Surrogate-model predictions

Task: estimate the surrogate HSE06 result for a beryllium–aluminum defect pair (Be_Ge–Al_Ge) in rutile germanium dioxide (remark: shallow levels aren't counted).
Answer: (+/0) charge transition level above the VBM 0.28 eV

Task: estimate the estimated HSE06 result for an oxygen–titanium defect pair (O_i–Ti_B) in h-boron nitride (P63/mmc) (remark: shallow levels aren't counted).
Answer: (+/-) charge transition level above the VBM 2.1 eV

Q: What does estimated HSE06 give for a tantalum–nitrogen defect pair (Ta_Zn–N_O) in ZnO (zinc oxide) (remark: shallow levels aren't counted)?
A: The (2+/+) charge transition level above the VBM is 2.34 eV.

Q: What does estimated HSE06 give for a nitrogen–copper defect pair (N_i–Cu_i) in m-hafnium oxide?
A: The E_bind (Cu_i•• + N_i• → (Cu_i–N_i)•••, isolated defects minus complex) is -0.03 eV.

Q: What does ML-HSE06 give for N on Ge's site next to interstitial Li in diamond-cubic Ge (Fd-3m)?
A: The E_bind (neutral defects, isolated defects minus complex) is 1.35 eV.

Task: estimate the ML-predicted HSE06 result for a nitrogen–boron defect pair (N_Si–B_C) in 4H-silicon carbide (remark: shallow levels aren't counted).
Answer: (0/-) charge transition level above the VBM 2.71 eV

Task: estimate the ML-estimated HSE06 result for F on N's site next to Ti on Ga's site in wurtzite GaN (P63mc) (remark: shallow levels aren't counted).
Answer: (2+/+) charge transition level above the VBM 2.27 eV

Task: estimate the estimated HSE06 result for a chlorine–rhenium defect pair (Cl_i–Re_Hf) in HfSiO4 (hafnium silicate) (I41/amd) (remark: shallow levels aren't counted).
Answer: (3-/4-) charge transition level above the VBM 6.79 eV

Task: estimate the estimated r²SCAN result for migration of the Ta_Si–Vac_Si pair in Si (silicon) (q = 0).
Answer: migration barrier 2.2 eV

Task: estimate the ML-HSE06 result for a germanium–aluminum defect pair (Ge_Mo–Al_Mo) in 2H-molybdenum disulfide (P63/mmc) (remark: shallow levels aren't counted).
Answer: (2-/3-) charge transition level above the VBM 0.87 eV

Task: estimate the estimated r²SCAN result for As migration by the interstitial mechanism in LiTaO3 (R3c) (rhombohedral, charge +5).
Answer: migration barrier 3.34 eV

Q: What does ML-estimated HSE06 give for a zinc–aluminum defect pair (Zn_Zr–Al_Hf) in ordered Hf0.5Zr0.5O2 (Pc) (an ordered alloy)?
A: The E_bind (neutral defects, isolated defects minus complex) is 1.12 eV.

Task: estimate the ML-predicted HSE06 result for a beryllium–tantalum defect pair (Be_i–Ta_Zn) in sphalerite (zinc sulfide) (remark: shallow levels aren't counted).
Answer: (3+/+) charge transition level above the VBM 1.75 eV

Q: What does ML-predicted HSE06 give for a selenium–carbon defect pair (Se_As–C_Ga) in GaAs (gallium arsenide)?
A: The E_bind (Fermi level at the conduction band minimum, isolated defects minus complex) is 1.03 eV.

Task: estimate the ML-HSE06 result for a lithium–beryllium defect pair (Li_i–Be_Al) in AlN (aluminum nitride).
Answer: E_bind (neutral defects, isolated defects minus complex) 5.78 eV

Q: What does ML-HSE06 give for Cu on W's site next to a vacancy of Se in 2H-WSe2 (P63/mmc)?
A: The E_bind (neutral defects, isolated defects minus complex) is 1.24 eV.

Task: estimate the ML-estimated HSE06 result for an iron–strontium defect pair (Fe_i–Sr_Si) in low quartz (silica) (remark: shallow levels aren't counted).
Answer: (0/-) charge transition level below the CBM 4.72 eV

Task: estimate the estimated HSE06 result for a complex of vanadium in an interstitial position and a tungsten dopant on a zirconium site in baddeleyite (zirconia).
Answer: E_bind (Fermi level in the middle of the gap, isolated defects minus complex) -0.29 eV

Task: estimate the ML-predicted r²SCAN result for Ag_i diffusion in zircon-type ZrSiO4 (I41/amd) (q = 0).
Answer: migration barrier 0.07 eV

Task: estimate the ML-predicted HSE06 result for Al_i diffusion in MgO (magnesium oxide) (q = -1).
Answer: migration barrier 1.15 eV

Task: estimate the estimated r²SCAN result for migration of the W_Al–Vac_Al pair in corundum alumina (R-3c) (q = -3).
Answer: migration barrier 2.76 eV

Task: estimate the estimated HSE06 result for Ga on Si's site next to Li on Si's site in Si2N2O (Cmc21) (remark: shallow levels aren't counted).
Answer: (3-/4-) charge transition level above the VBM 4 eV

Task: estimate the ML-estimated HSE06 result for a tantalum–gallium defect pair (Ta_Be–Ga_Be) in wurtzite beryllium oxide (remark: shallow levels aren't counted).
Answer: (3+/2+) charge transition level above the VBM 3.3 eV

Q: What does ML-HSE06 give for a lithium–oxygen defect pair (Li_i–O_La) in hexagonal lanthanum oxide (P-3m1) (remark: shallow levels aren't counted)?
A: The (2+/0) charge transition level above the VBM is 2.46 eV.